A fitted model's guesses

When C1 Cu1 Mo2 (Cmcm) is calculated with ML-r2SCAN, the ωp,max is 5.3 eV. We ran ML-r2SCAN on As4 Au1 Pb5 (I4/mmm) and found that its ωp,max is 6.1 eV. We ran ML-r2SCAN on Ag1 Ru1 Ta1 (Ima2) and found that its ωp,max is 3.1 eV. When In9 La1 Y2 Zn3 (I4mm) is calculated with ML-r2SCAN, the ωp,max is 4.5 eV. When Nd3 Pt7 Sb4 (C2/m) is calculated with ML-r2SCAN, the ωp,max is 3.5 eV. We ran ML-r2SCAN on Co3 Ru2 Zn3 (Pmmm) and found that its ωp,max is 4.3 eV. We ran ML-r2SCAN+U on Ba3 Ni2 O8 Y1 (Amm2) and found that its ωp,max is 2.2 eV. We ran ML-r2SCAN on Ag1 In4 Mg3 Sr2 (P-4m2) and found that its ωp,max is 5.3 eV.